Properties predicted by machine learning for materials that may not exist (not calculations):

At the ML-r2SCAN level, the (010) surface of ScTi4O6 (Cmcm) shows a work function of 2.74 eV.

According to ML-PBEsol, rhombohedral Ni2PtAc(0001) (No. 166) has a work function of 2.33 eV.

At the ML-r2SCAN level, triclinic Zr3DyN2(001) (No. 2) shows a work function of 3.21 eV.

According to ML-r2SCAN, tetragonal YLaSi(112) (No. 139) has a work function of 3.20 eV.

At the ML-r2SCAN level, trigonal CuFe2(10-10) (No. 164) shows a work function of 4.33 eV.

At the ML-r2SCAN level, tetragonal Ti8CO4(114) (No. 115) shows a work function of 3.41 eV.

According to ML-r2SCAN+rVV10, cubic GaBa3O(111) (No. 221) has a work function of 2.75 eV.

According to ML-r2SCAN+rVV10, orthorhombic SnCdGeTe3(001) (No. 71) has a work function of 4.40 eV.